# Predictions of a model fitted to DFT

Calculations on K4Cu2Te2S in P-1 with ML-DFT-r2SCAN yield a predicted Eg (direct) of 1.58 eV. With ML-DFT-r2SCAN, we obtain for BeB31ON31 in R3m a predicted Eg (direct) of 5.49 eV. With ML-r2SCAN+U+rVV10, we obtain for La2Y2Sb2O9 in C2/c a predicted Eg (direct) of 2.92 eV. Calculations on C17H11Br2NO2 in P-1 with ML-DFT-HSE06 yield a predicted Eg (direct) of 2.99 eV. Calculations on BaSe in Fm-3m with ML-GW (G0W0@r2SCAN) yield a predicted Eg (direct) of 3.85 eV. With ML-HSEsol, we obtain for Hg4BeTe5 in I-4 a predicted Eg (direct) of 0.67 eV. Calculations on NaMo2N2(PO4)3 in C2/c with ML-r2SCAN+U yield a predicted Eg (direct) of 1.64 eV. Calculations on InRu(PO4)2 in R-3 with ML-DFT-r2SCAN yield a predicted Eg (direct) of 0.60 eV. With ML-HSEsol, we obtain for C13H11ClN2O2 in P-1 a predicted Eg (direct) of 3.64 eV. With ML-r2SCAN+U, we obtain for Ca2Te3O8 in P63mc a predicted Eg (direct) of 3.70 eV. With ML-r2SCAN+U, we obtain for La2W3O12 in C2/c a predicted Eg (direct) of 4.52 eV. Calculations on ZnNiGaO4 in P-1 with ML-r2SCAN+U yield a predicted Eg (direct) of 0.64 eV.